ML-r2SCAN+U gives BiCo3Rb2F14 (Ima2, #46) a bulk modulus of 40.4 GPa.
ML-r2SCAN gives Pd6NaAs4 (P-6m2, #187) a bulk modulus of 128 GPa.
ML-r2SCAN gives GaSrGe3 (I4mm, #107) a bulk modulus of 60 GPa.
ML-r2SCAN predicts that Ag6Hf3As4P3 (I4/mmm, #139) has a bulk modulus of 109 GPa.
ML-r2SCAN+U+rVV10 predicts that FeInCl6 (P2, #3) has a bulk modulus of 18.7 GPa.
ML-r2SCAN+D4 gives WSc2C2Br (Cmme, #67) a bulk modulus of 114 GPa.
ML-r2SCAN predicts that CuSr2C12As (P-3m1) has a bulk modulus of 121 GPa.
ML-r2SCAN+U gives VHf4O8 (P1, #1) a bulk modulus of 164 GPa.
ML-r2SCAN gives ZnYSr4 (P4/mmm, #123) a bulk modulus of 18.2 GPa.
ML-r2SCAN+U gives VPbC2 (R-3m, #166) a bulk modulus of 132 GPa.
ML-r2SCAN+rVV10 predicts that NaPuSeS (R3m) has a bulk modulus of 45.0 GPa.
ML-r2SCAN gives Zn6Eu11As12 (C2/m, #12) a bulk modulus of 53 GPa.
ML-PBEsol predicts that Ni7Al (I4/mmm, #139) has a bulk modulus of 217 GPa.
ML-r2SCAN+rVV10 gives NaOF2 (C2, #5) a bulk modulus of 24.2 GPa.
ML-r2SCAN+U gives MnCsOF3 (Pbam, #55) a bulk modulus of 34.7 GPa.
ML-r2SCAN predicts that Sc3AgNi2 (P-3m1) has a bulk modulus of 104 GPa.